Within ML-HSE06 hybrid DFT, Sr₂Pt₂Zn₃ [C2/m] is found to have a predicted VBM–CBM gap of 0.00 eV.
CuRhSe₂ [R3̄m] was studied in ML-r2SCAN meta-GGA, where its electron band mass equals 0.30 m_0.
Within ML-r2SCAN meta-GGA, Y2TaO5F [Pca21] is found to have a mh of 3.7 m_0.
An isolated Sb impurity in metallic rhodium (Rh) [Fm3̄m] was studied in ML-r2SCAN meta-GGA, where its dissolution energy from the elemental solute equals -0.50 eV.
The (010) surface of C19H18N2O [Cc] (from the bulk band edges) was studied in ML-HSE06 hybrid DFT, where its ionization potential (IP) equals 5.65 eV.
Within ML-r²SCAN+rVV10, the Al-terminated Ti₃AlC₂(0001) (312 MAX type)/Cd(0001) interface (remark: this method failed a lab check) is found to have a W_sep of 1.42 J m⁻².
Cs₂Co(SO₄)F₃ (111̄) [P1] was studied in ML-r2SCAN meta-GGA, where its surface energy σ equals 0.18 J m⁻².
The (-111) surface of Cu2Ru2O5 [P1] was studied in ML-r2SCAN meta-GGA, where its electron work function equals 5.12 eV.
amorphous silicon yttrium aluminum oxynitride (Si₀.₅₆Y₀.₃Al₀.₁₄O₁.₃₈₄N₀.₂₆₄) was studied in ML-r²SCAN+rVV10 (remark: a learned potential made the glass), where its Young's modulus equals 107 GPa.
Bi₂PtIrO₈ [P2/m] was studied in ML-r2SCAN meta-GGA, where its predicted VBM–CBM gap equals 0.00 eV.
Within ML-r²SCAN with HSE06 band edges, MoNi3 on ZnTe(110) (remark: this method failed a lab check) is found to have an n-type Schottky barrier height of 1.03 eV.
amorphous Sr33Y30S28La9 oxide was studied in ML-r2SCAN meta-GGA (remark: a learned potential made the glass), where its formation energy E_f equals -3.20 eV atom⁻¹.
Within ML-r2SCAN meta-GGA, amorphous Hf₀.₉₂Mg₀.₀₈Ox (remark: a learned potential made the glass) is found to have a static relative permittivity of 18.9.
the Zn₃Hf/ZrO₂ interface was studied in ML-r2SCAN meta-GGA (remark: a learned potential made the glass), where its work of separation W_sep without relaxation equals 1.81 J m⁻².
amorphous Si49Mg45Ba6 oxynitride with 66% N was studied in ML-r²SCAN+rVV10 (remark: a learned potential made the glass), where its Young's modulus equals 147 GPa.
N substituting for Te in BaYAgTe₃ [Cmcm] was studied in ML-HSE06 hybrid DFT (remark: further charges may be stable), where its (0/-1) charge transition level above the VBM equals 0.00 eV.
P vacancy in Ag2CuPO4 [P21/m] (in the growth that favours it most) was studied in ML-r²SCAN with HSE06 band edges (remark: further charges may be stable), where its E_form (EF at midgap) equals 4.73 eV.
Within ML-r2SCAN meta-GGA, the largely disordered SrTi/HfSiO₄ interface (remark: a learned potential made the glass) is found to have a work of separation W_sep without relaxation of 3.13 J m⁻².
amorphous Se₀.₆₂Ga₀.₁₆Ge₀.₁₄Sb₀.₀₈ was studied in ML-r²SCAN+D3 (remark: a learned potential made the glass), where its formation energy E_f equals -0.35 eV atom⁻¹.
Within ML-HSE06 + spin-orbit coupling, the interface of In₀.₄₃₇₅Ga₀.₅₆₂₅As₀.₉₃₇₅Sb₀.₀₆₂₅ with In₀.₈₁₂₅Ga₀.₁₈₇₅As₀.₃₇₅P₀.₆₂₅ (substrate: InP(110)) (remark: this method failed a lab check) is found to have a CBO (In₀.₈₁₂₅Ga₀.₁₈₇₅As₀.₃₇₅P₀.₆₂₅ − In₀.₄₃₇₅Ga₀.₅₆₂₅As₀.₉₃₇₅Sb₀.₀₆₂₅) of 0.16 eV.
Within ML-r²SCAN with HSE06 band edges, Co substituting for Si in nickel metasilicate (NiSiO₃) [R3̄] (growth conditions giving the lowest defect formation energy) (remark: further charges may be stable) is found to have an E_form (EF at midgap) of 0.31 eV.
AuGa on GaN(10-10) was studied in ML-r2SCAN meta-GGA, where its interface energy equals 1.16 J m⁻².
TiW [Fd3̄m] was studied in ML-r2SCAN meta-GGA (remark: without LO-TO splitting), where its maximum zone-center phonon frequency (no LO-TO splitting) equals 257 cm⁻¹.
CaMnInNi₄Au₃ (100) [Pca2₁] was studied in ML-r2SCAN meta-GGA, where its electron work function equals 3.96 eV.
the Ta₃N₅(011) (pseudobrookite type)/Ni(111) interface was studied in ML-r²SCAN+rVV10 (remark: this method failed a lab check), where its W_sep equals 2.05 J m⁻².
the tetragonal MgAs₄(100)/cubic Cu₃VS₄(110) heterojunction was studied in ML-r²SCAN+rVV10 with HSE06 band edges, where its VBO (MgAs₄ − Cu₃VS₄) equals 0.49 eV.
Within ML-r2SCAN meta-GGA, Dy₂B₄C [Immm] is found to have an intraband plasma frequency of 4.43 eV.
Within ML-r2SCAN meta-GGA, SrMgNi₂ (001) [Pmma] is found to have an electron work function of 3.01 eV.
K16Si7GePb8O32 [P1] was studied in ML-r2SCAN meta-GGA, where its predicted VBM–CBM gap equals 3.28 eV.
the interface of In₀.₁₂₅Ga₀.₈₇₅As₀.₈₇₅P₀.₁₂₅ with Ge (substrate: Si₀.₅Ge₀.₅(001)) was studied in ML-HSE06 + spin-orbit coupling (remark: this method failed a lab check), where its CBO (Ge − In₀.₁₂₅Ga₀.₈₇₅As₀.₈₇₅P₀.₁₂₅) equals 0.10 eV.
Sc6Zn14In12Te [Cccm] was studied in ML-r2SCAN meta-GGA, where its predicted VBM–CBM gap equals 0.00 eV.
Within ML-r2SCAN meta-GGA, NiBi₂ [C2/m] is found to have an electrical resistivity at 300 K of 38.8 μΩ·cm.